non-crystalline (SnO$_2$)$_{0.742}$(Al$_2$O$_3$)$_{0.164}$(Ga$_2$O$_3$)$_{0.094}$; ML-r²SCAN+rVV10 (remark: a learned potential made the glass); ρ 5.8 g/cm³
amorphous As65In13Se22; ML-r²SCAN+rVV10 (remark: a learned potential made the glass); ρ 5.1 g/cm³